Surrogate-model predictions

Q: What does ML-r²SCAN+rVV10 give for orthorhombic Sc2Se3(001) on orthorhombic Sc2S3(001)?
A: The work of separation is 1.4 J/m².

Task: estimate the ML-r²SCAN+rVV10 result for Fm-3m ScSe(100) on P21/c Bi2O3(10-1) (remark: this method failed a lab check: work of separation).
Answer: work of separation 0.8 J/m²

Q: What does ML-r²SCAN+rVV10 give for tetragonal CdZnTe2(100) [zincblende (110)] on cubic GaAs(110)?
A: The work of separation is 0.5 J/m².

Task: estimate the ML-r²SCAN+rVV10 result for rhombohedral PdCoO2(01-15) on hexagonal Y5Ge3(0001).
Answer: work of separation 4 J/m²

Q: What does ML-r²SCAN+rVV10 give for tetragonal CuAu(001) on fcc Cu(110)?
A: The work of separation is 3.7 J/m².

Q: What does ML-r²SCAN+rVV10 give for cubic AlAs(111)B on rhombohedral NiTiO3(0001)?
A: The work of separation is 2 J/m².

Q: What does ML-r²SCAN+rVV10 give for Pnma ZrPtGe(001) on P-3m1 AgScSe2(0001) (remark: this method failed a lab check: work of separation)?
A: The work of separation is 1.8 J/m².

Task: estimate the ML-r²SCAN+rVV10 result for cubic LuRh2(100) on fcc Cu(100).
Answer: work of separation 3.7 J/m²